Neither calculated nor measured, every value below is a machine-learned model's estimate of what the named method would find. Some random noise has been added.

Result for a pair made of the Ru interstitial and the Cr interstitial in Si, surrogate hybrid DFT (HSE06) level, pair binding energy (positive means attraction) for neutral pair from neutral constituents: about 1.01 eV.
Here the E$_{b}$ (positive means attraction) for neutral pair from neutral constituents for Sn on Si's site next to interstitial B in zinc-blende SiGe (F-43m, an ordered alloy) is given by surrogate hybrid DFT (HSE06) as 0.4 eV.
The table lists the surrogate DFT (r2SCAN) segregation energy (minimum dopant energy over interface sites minus its energy within the semiconductor) for a substitutional tellurium atom sitting between the Nb3Ir film and the Si(111) surface (remark: an idealized interface) as -1.8 eV.
Checked the surrogate hybrid DFT (HSE06) binding energy (positive if they attract) (between neutral defects) for the carbon–molybdenum complex (C_O–Mo_Ti) in anatase titanium dioxide and got 2.09 eV.
In the case of a substitutional zinc atom at the buried interface of amorphous Y0.8Sr0.2O1.4-covered Si(001) (remark: an idealized interface; a learned potential made the glass), the segregation energy per atom (most stable interface position minus a position inside the semiconductor) from surrogate DFT (r2SCAN) is -0.09 eV.
In this work, the relaxed separation work for the interface between Nb(110) and tetragonal zirconia-structured HfO2(101) containing 8.9 oxygen atoms per square nanometre (remark: this method failed a lab check: a work of adhesion's change between two substrates) at the surrogate r2SCAN+rVV10 level is 1.5 J/m^2.
With exchange and correlation described by surrogate hybrid DFT (HSE06), the E_bind for neutral pair from neutral constituents (> 0 is attractive) for interstitial Mo next to interstitial Zn in monoclinic ZrO2 (P21/c) is 0.33 eV.
Result for a Be_{Ge}-Zrᵢ pair in diamond-cubic Ge, surrogate hybrid DFT (HSE06) level, binding energy of the complex (neutral pair from neutral constituents, energy cost of separating the pair): about 2.0 eV.
The binding energy of the complex for neutral defects (energy released on pairing) obtained with surrogate hybrid DFT (HSE06) for interstitial Ru next to interstitial Ta in zinc-blende SiGe (F-43m, an ordered alloy) is about 0.7 eV.
For the work of separation (relaxed, with the impurity staying on whichever surface gives the lower energy) of the Ag(111)/Ti2N(101) interface after the addition of 7.9e14 atoms/cm² of carbon (remark: not checked against measurements), surrogate DFT (r2SCAN) yields 1.5 J/m^2.
